Machine-learning estimates, not calculations

surrogate r2SCAN+rVV10 gives Sr(111) on Ta2O5(110) (B-type pentoxide structure) (remark: this method failed a lab check: a work of adhesion's change between two substrates) an interfacial work of separation of 1.86 J m-2.
surrogate r2SCAN+rVV10 gives C2/m TaSb2(20-1) on P4/nmm BaHfN2(001) (remark: this method failed a lab check: work of separation) an interfacial work of separation of 0.87 J m-2.
surrogate r2SCAN+rVV10 predicts that the Ir$_{2}$Si(001) [Pnma]/Co$_{2}$MnGe(100) [Fm$\bar{3}$m] interface has an interfacial work of separation of 4.41 J m-2.
surrogate r2SCAN+rVV10 gives the Sr$_{2}$GeSe$_{4}$(100) [Ama2]/As$_{2}$Se$_{3}$(010) [P2$_{1}$/c] interface an interfacial work of separation of 0.4 J m-2.
surrogate r2SCAN+rVV10 gives the Cu(100) [Fm$\bar{3}$m]/Y$_{3}$Ge$_{5}$(001) [Fdd2] interface an interfacial work of separation of 2.36 J m-2.
surrogate r2SCAN+rVV10 predicts that the Ru(10$\bar{1}$0) [P6$_{3}$/mmc]/CsO(011) [Immm] interface (remark: this method failed a lab check: work of separation) has an interfacial work of separation of 0.75 J m-2.
surrogate r2SCAN+rVV10 predicts that an Al(111) coating on Al-terminated 312 MAX-structured Ti$_{3}$AlC$_{2}$(0001) (remark: this method has passed no lab check, and failed one on pairs that react) has an interfacial work of separation of 2.15 J m-2.
surrogate r2SCAN+rVV10 gives the SrTl(100) [Pm$\bar{3}$m]/ZnAl$_{2}$Se$_{4}$(100) [I$\bar{4}$] interface (remark: this method failed a lab check: work of separation) an interfacial work of separation of 1.27 J m-2.
surrogate r2SCAN+rVV10 predicts that Pm-3m ScAl3(100) on Pnnm CaBr2(110) (remark: this method failed a lab check: work of separation) has an interfacial work of separation of 0.43 J m-2.
surrogate r2SCAN+rVV10 predicts that the HfN(100) [Fm$\bar{3}$m]/Mo$_{3}$Si(100) [Pm$\bar{3}$n] interface has an interfacial work of separation of 3.04 J m-2.
surrogate r2SCAN+rVV10 gives the NbP(001) [I4$_{1}$md]/YMg(100) [Pm$\bar{3}$m] interface an interfacial work of separation of 3.07 J m-2.
surrogate r2SCAN+rVV10 gives the ZrRu(100) [Pm$\bar{3}$m]/ZrGe$_{2}$(010) [Cmcm] interface an interfacial work of separation of 3.9 J m-2.
surrogate r2SCAN+rVV10 predicts that the Cr$_{2}$AlC(0001) [P6$_{3}$/mmc]/SnO$_{2}$(110) [P4$_{2}$/mnm] interface (remark: this method failed a lab check: work of separation) has an interfacial work of separation of 2.85 J m-2.
surrogate r2SCAN+rVV10 predicts that Bi(0001) on Na2O(111) (antifluorite structure) (remark: this method failed a lab check: a work of adhesion's change between two substrates) has an interfacial work of separation of 0.32 J m-2.
surrogate r2SCAN+rVV10 gives a Sb(0001) coating on fluorite-structured BaF$_{2}$(110) (remark: this method failed a lab check: a work of adhesion's change between two substrates) an interfacial work of separation of 0.2 J m-2.
surrogate r2SCAN+rVV10 gives the PaN(100) [Fm$\bar{3}$m]/C(110) [Fd$\bar{3}$m] interface (remark: this method failed a lab check: work of separation) an interfacial work of separation of 3.82 J m-2.
surrogate r2SCAN+rVV10 gives the Ca$_{2}$PI(0001) [R$\bar{3}$m]/CdS(0001)A [P6$_{3}$mc] interface an interfacial work of separation of 1.06 J m-2.
surrogate r2SCAN+rVV10 gives the Cu(100) [Fm$\bar{3}$m]/Li(111) [Im$\bar{3}$m] interface an interfacial work of separation of 2.02 J m-2.
surrogate r2SCAN+rVV10 predicts that the Hf$_{3}$Te$_{2}$(001) [I4/mmm]/ScB$_{12}$(111) [Fm$\bar{3}$m] interface has an interfacial work of separation of 0.47 J m-2.
surrogate r2SCAN+rVV10 predicts that the Rb$_{2}$PtC$_{2}$(10$\bar{1}$0) [P$\bar{3}$m1]/La$_{2}$O$_{3}$(01$\bar{1}$1) [P$\bar{3}$m1] interface has an interfacial work of separation of 0.24 J m-2.
surrogate r2SCAN+rVV10 gives the YbPd(110) [Pm$\bar{3}$m]/WSi$_{2}$(101) [I4/mmm] interface an interfacial work of separation of 2.7 J m-2.
surrogate r2SCAN+rVV10 gives the Sc$_{2}$C(0001) [P$\bar{3}$m1]/TiAl(101) [P4/mmm] interface an interfacial work of separation of 3.05 J m-2.
surrogate r2SCAN+rVV10 predicts that the Dy(0001) [P6$_{3}$/mmc]/Cu$_{3}$Au(111) [Pm$\bar{3}$m] interface has an interfacial work of separation of 3.13 J m-2.
surrogate r2SCAN+rVV10 gives P4/mmm CoPt(001) on P4/mmm MnIr(101) an interfacial work of separation of 4.62 J m-2.